compound	space group	case	method	γ_surf [J/m^2]
monoclinic BaCu₂O₂	C2/m, monoclinic	(102) surface	ML-DFT (r2SCAN)	0.53